Approximate values: calculated results with some random noise added.

Approximate HSE puts the complex binding energy (positive = bound) for n-type limit, E_F = E_c for carbon substituting for gallium neighboring arsenic substituting for nitrogen in wurtzite GaN (remark: As_N–C_Ga(+1) can rearrange into a lower defect; As_N–C_Ga can rearrange into a lower defect) at 1.48 eV.
For strontium substituting for zirconium neighboring gallium substituting for zirconium in monoclinic ZrO2 (P21/c) (remark: the host may rearrange around Ga_Zr–Sr_Zr(0); the host may rearrange around Ga_Zr(+2); the host may rearrange around Sr_Zr(+2)), the approximate HSE complex binding energy (positive = bound) for Fermi level at the host's own trapped hole's level is 0.77 eV.
Modelling strontium substituting for zirconium neighboring carbon substituting for oxygen in monoclinic ZrO2 (remark: the host may rearrange around C_O(+4)) with approximate PBE0, one finds that the complex binding energy (positive = bound) for C_O^{••••} + Sr_Zr′′ ⇌ (C_O-Sr_Zr)^{••} is 2.08 eV.
The short answer is that the approximate PBE0 complex binding energy (positive = bound) for Al_Si′ + C_N′ ⇌ (Al_Si-C_N)′′ for carbon substituting for nitrogen neighboring aluminum substituting for silicon in orthorhombic Si2N2O (Cmc21) is -2.04 eV.
The value we adopt for the approximate r²SCAN complex binding energy (positive = bound) for Cd_Ga′ + Ge_Ga^{•} ⇌ (Cd_Ga-Ge_Ga)^{×} of Cd on Ga's site next to Ge on Ga's site in wurtzite GaN (P63mc) is 0.8 eV.
At the approximate HSE level, the complex binding energy (positive = bound) for O_N^{×} + Sc_Al^{×} ⇌ (O_N-Sc_Al)^{×} for scandium substituting for aluminum neighboring oxygen substituting for nitrogen in wurtzite AlN is 0.62 eV.
With exchange and correlation described by approximate r²SCAN, the complex binding energy (positive = bound) for C_O^{••••} + Ta_Hf^{•} ⇌ (C_O-Ta_Hf)^{•••••} for tantalum substituting for hafnium neighboring carbon substituting for oxygen in monoclinic HfO2 (P21/c) (remark: the host may rearrange around C_O–Ta_Hf(+5); C_O–Ta_Hf(+5) may not be converged) is -0.8 eV.
Question: For F on O's site next to N on O's site in HfZrO4 (Pc, an ordered alloy), what is the complex binding energy (positive = bound) for F_O^{•} + N_O′ ⇌ (F_O-N_O)^{×} in approximate PBE0? Answer: 0.48 eV.
The approximate HSE data give the complex binding energy (positive = bound) for p-type limit, E_F = E_v for Mn on Ga's site next to a vacancy of N in wurtzite GaN (P63mc) as about -0.75 eV.
The approximate HSE prediction for the complex binding energy (positive = bound) for Be_Ga′ + Zr_Ga^{•} ⇌ (Be_Ga-Zr_Ga)^{×} of Be on Ga's site next to Zr on Ga's site in beta-Ga2O3 (C2/m) is about 0.27 eV.
Using approximate HSE, we find that the complex binding energy (positive = bound) for E_F = E_v + E_g/2 for B on Si's site next to interstitial Cu in diamond cubic Si (Fd-3m) is 0.50 eV.
For reference, the approximate HSE complex binding energy (positive = bound) for Li_Al^{•} + Sc_Al^{×} ⇌ (Li_Al-Sc_Al)^{•} for scandium substituting for aluminum neighboring lithium substituting for aluminum in w-AlN is about 0.12 eV.
